Task: estimate the ML-r2SCAN meta-GGA result for CrNi5 [#189].
Answer: specific heat capacity at constant volume cV (T = 298 K) 0.397 J/g·K

Task: estimate the ML-r2SCAN meta-GGA result for Bi2InO4Cl [#123].
Answer: specific heat capacity at constant volume cV (T = 298 K) 0.268 J/g·K